In place of calculations or measurements, all entries below give a machine-learned model's estimate of what the named method would yield. Some random noise has been added.

With ML-predicted HSE06 hybrid DFT, the binding energy (positive if they attract) (between neutral defects) for Co on Ga's site next to interstitial Cr in zinc-blende GaSb (F-43m) is about 1.5 eV.
ML-predicted r2SCAN+rVV10 relaxed adhesion energy (work per area to split the interface, minimized over which surface keeps the impurity) for a film of W(110) on N-terminated TaN(11-21) (ε-TaN structure) with 9.3 atoms of Cr per square nanometre at the interface (remark: this method has passed no lab check, and failed one on pairs that react): 4.8 J/m².
[ML-predicted HSE06 hybrid DFT] The binding energy (positive = bound) for neutral pair from neutral constituents for Cd_Ge–Cr_i in diamond-cubic Ge is 1.64 eV.
For an interstitial N atom at the interface between ZrGe<sub>2</sub> and Si(001) (remark: an idealized interface), the interfacial segregation energy expected from ML-predicted r2SCAN meta-GGA is -1.4 eV.
The ML-predicted HSE06 hybrid DFT number for the binding energy (positive if they attract) (between neutral defects) of As on Zn's site next to Br on Te's site in ZnTe (F-43m) is about 1.17 eV.
The ML-predicted HSE06 hybrid DFT result for the incremental binding energy (separate cluster and interstitial minus the combined complex, all neutral) of diamond cubic silicon containing Pt at an interstitial site attached to a monovacancy with one N substituted in its first shell is 4.2 eV.
